Wherever a method is named below, the value is a machine-learned estimate of what it would give, not a calculation or measurement. Some random noise has been added.

As for an interface holding F at an areal density of 9.1 nm^-2 between Ag (001) and rock salt-type SrO (001) (remark: this method failed a lab check: a work of adhesion's change between two substrates), the separation energy per unit area (after relaxation, impurity kept on the side that minimizes the energy) with ML-r²SCAN+rVV10 comes out at 1.31 J m⁻².
ML-r²SCAN+rVV10 predicts the relaxed work of separation (impurity left on the energetically preferred surface) for an interface holding O at a dose of 6.0e14 cm^-2 between Bi (0001) and niobium monoxide-type NbO (110) (remark: this method has passed no lab check, and failed one on pairs that react) to be 0.8 J m⁻².
Method: ML-r²SCAN+rVV10; property: relaxed interfacial work of separation; structure: the Cr (110)/N-terminated TaN (11-21) (ε-TaN type) junction incorporating F at 10.0 atoms per nm² (remark: this method has passed no lab check, and failed one on pairs that react); value: about 1.0 J m⁻².
Question: For the Ru (0001)/ZrO2 (-111) (baddeleyite type) junction incorporating 3/4 ML of F (remark: not checked against measurements), what is the work of separation (relaxed separated slabs minus the joined interface, per unit area, with the impurity on its preferred side) in ML-r2SCAN? Answer: 1.1 J m⁻².
At the ML-r2SCAN level, the work of separation (relaxed separated slabs minus the joined interface, per unit area, with the impurity on its preferred side) for an overlayer of Al (111) on Si3N4 (10-10) (β-silicon nitride type) with 7.9 atoms of B per square nanometre at the buried interface (remark: not checked against measurements) is 1.95 J m⁻².
The ML-r2SCAN value of the work of separation for Pt (001) on lithium niobate-type LiTaO3 (10-10) with Mg at an areal density of 11.4 nm^-2 where the two meet (remark: not checked against measurements) is about 0.86 J m⁻².
Method: ML-r2SCAN; property: work of adhesion (energy per area to part the interface into relaxed surfaces, leaving the impurity where the energy is lower); structure: the Sb (0001)-on-Zr-terminated aluminium diboride-type ZrB2 (0001) interface carrying B at 9.6 atoms per nm² (remark: not checked against measurements); value: about 1.62 J m⁻².
The relaxed work of separation for TiN (001) in contact with W5Si3-type Mo5Si3 (101) across an interface containing C at 0.18 monolayer coverage (remark: this method has passed no lab check, and failed one on pairs that react), according to ML-r²SCAN+rVV10, is about 2.3 J m⁻².
In the ML-r²SCAN+rVV10 description of Mo (110)/Sr-terminated orthorhombic perovskite-type SrZrO3 (101) with S at a coverage of 1.00 ML between film and substrate (remark: this method failed a lab check: a work of adhesion's change between two substrates), the work of adhesion (energy per area to part the interface into relaxed surfaces, leaving the impurity where the energy is lower) is 0.8 J m⁻².
System: Rh (111) on wurtzite-type ZnO (10-10) with 13.9 atoms of B per square nanometre between them (remark: this method failed a lab check: a work of adhesion's change between two substrates); functional: ML-r²SCAN+rVV10; relaxed separation work (lower of the values for leaving the impurity on the film or on the substrate): 2.6 J m⁻².
The ML-r2SCAN prediction for the relaxed work of separation (cost per unit area of detaching the film, with the impurity on the more favourable face) of an overlayer of RuAl (110) on HfO2 (111) (baddeleyite type) with 0.25 ML of F at the buried interface (remark: not checked against measurements) is 1.07 J m⁻².
ML-r2SCAN work of adhesion (energy per area to part the interface into relaxed surfaces, leaving the impurity where the energy is lower) for the interface between Ga (010) and FeB-type TiSi (001) containing 11.0 atoms/nm² of B (remark: not checked against measurements): 1.65 J m⁻².
System: a layer of Ir (001) on a substrate of rhombohedral perovskite-type LaAlO3 (11-20) with F at 10.7 atoms per nm² sandwiched between them (remark: not checked against measurements); functional: ML-r2SCAN; relaxed work of adhesion: 2.2 J m⁻².
